# Learned estimates of DFT results for known or invented materials (not calculations)

We ran ML-r²SCAN+rVV10 on the Nb (110)/BaCu2Se2 (100) interface, coincidence cell 2 (remark: this method failed a lab check) and found that its work of separation is 2.85 J/m². We ran an ML model of the study of adsorption in HSE06+D4 (starting from r²SCAN's structures) on the (011) surface plane of BPtSi (Ibam) and found that its adsorption energy of S by HSE06+D4 is -1.30 eV. When Mg3TiO5 (Cmcm) is calculated with ML-r²SCAN+rVV10, the shear modulus is 102 GPa. When the InP0.5As0.5/Hg0.1875Zn0.5625Cd0.25S0.4375Se0.4375Te0.125 heterojunction grown on InP(110) is calculated with ML-HSE06+SOC (remark: this method failed a lab check), the electron barrier from the first layer into the second is -0.05 eV. We ran ML-HSE06+SOC on Si0.25Ge0.75/Si0.9375Ge0.0625 on Si0.25Ge0.75(001) (remark: this method failed a lab check) and found that its hole barrier from the first layer into the second is 0.36 eV. We ran ML-r²SCAN on BaCa2Y2Ti4Mn8Al (P4/mmm) and found that its shear modulus is 29.9 GPa. When the Ga0.5625In0.4375Sb/Ga0.9375Al0.0625Sb heterojunction grown on In0.4375Ga0.5625Sb(001) is calculated with ML-HSE06+SOC (remark: this method failed a lab check), the electron barrier from the first layer into the second is 0.08 eV. We ran ML-r²SCAN on Ba7Ag2PN2 (P1) and found that its bulk modulus is 23.2 GPa.